Surrogate-model predictions

Compound  Functional  Remark  Result
Zr(0001) on NaF(110) (rock salt structure)  ML-predicted r2SCAN+rVV10  this method failed a lab check: a work of adhesion's change between two substrates  ideal work of separation (W_sep) 1.01 J m-2
Cmcm Hf3AlN(001) on Fd-3m Co3O4(110)  ML-predicted r2SCAN+rVV10  this method failed a lab check: work of separation  separation work 5.73 J m-2
film of A15 Nb3Au(100) on chalcopyrite MgGeP2(001)  ML-predicted r2SCAN+rVV10  this method failed a lab check: work of separation  separation work 3.39 J m-2
film of cubic Mo3Si(111) on AlB2-type YSi2(11-20)  ML-predicted r2SCAN+rVV10  -  separation work 3.7 J m-2
film of CsCl-type NdHg(111) on rhombohedral PdCoO2(0001)  ML-predicted r2SCAN+rVV10  -  separation work 4.04 J m-2
film of bcc K(111) on hexagonal Cd(0001)  ML-predicted r2SCAN+rVV10  -  separation work 0.65 J m-2
film of δ-Ni2Si(001) on wurtzite-derived Zn2PN3(100)  ML-predicted r2SCAN+rVV10  this method failed a lab check: work of separation  separation work 1.84 J m-2
film of tetragonal TiAl(101) on hexagonal LaZn5(11-21)  ML-predicted r2SCAN+rVV10  -  separation work 2.73 J m-2
I4/m Ta4N5(001) on Fm-3m Co(100)  ML-predicted r2SCAN+rVV10  -  separation work 2.66 J m-2
film of cubic AcH2(110) on TiSi2(001) (Fddd)  ML-predicted r2SCAN+rVV10  -  separation work 1.62 J m-2
film of ZrSi2-type HfGe2(021) on monoclinic Ga2Se3(010)  ML-predicted r2SCAN+rVV10  this method failed a lab check: work of separation  separation work 0.72 J m-2
film of cubic TaC(100) on tetragonal BaS3(001)  ML-predicted r2SCAN+rVV10  this method failed a lab check: work of separation  separation work 0.85 J m-2
Fm-3m GeTe(100) on F-43m ZnS(100)  ML-predicted r2SCAN+rVV10  -  separation work 0.46 J m-2
film of bcc Li(100) on C15 MgCu2(100)  ML-predicted r2SCAN+rVV10  -  separation work 2.06 J m-2
film of cubic YPt3(110) on hexagonal MnSb(10-10)  ML-predicted r2SCAN+rVV10  -  separation work 3.27 J m-2
film of TaN(10-11) (P-6m2) on L21 Co2FeAl(110)  ML-predicted r2SCAN+rVV10  -  separation work 4.19 J m-2
film of tetragonal CrO2(101) on trigonal SrGeTeO6(11-20)  ML-predicted r2SCAN+rVV10  this method failed a lab check: work of separation  separation work 2.13 J m-2
film of V(110) on ScPO4(100)  ML-predicted r2SCAN+rVV10  this method failed a lab check: a work of adhesion's change between two substrates  ideal work of separation (W_sep) 1.31 J m-2
film of Pd(111) on Al-terminated Nb2AlC(0001)  ML-predicted r2SCAN+rVV10  this method has passed no lab check, and failed one on pairs that react  ideal work of separation (W_sep) 4.93 J m-2
Pn-3m Ag2O(110) on Pnma YFeO3(100)  ML-predicted r2SCAN+rVV10  -  separation work 1.53 J m-2
film of trigonal La2O2Se(0001) on cubic BaZrO3(100)  ML-predicted r2SCAN+rVV10  -  separation work 1.27 J m-2
P63/mmc V2AlC(0001) on I-42d AgInSe2(101)  ML-predicted r2SCAN+rVV10  this method failed a lab check: work of separation  separation work 2.96 J m-2
film of hexagonal BeO(11-20) on orthorhombic SrCaSi(001)  ML-predicted r2SCAN+rVV10  -  separation work 0.57 J m-2
film of fcc Cu(110) on tetragonal InGaSb2(100) [zincblende (110)]  ML-predicted r2SCAN+rVV10  this method failed a lab check: work of separation  separation work 2.07 J m-2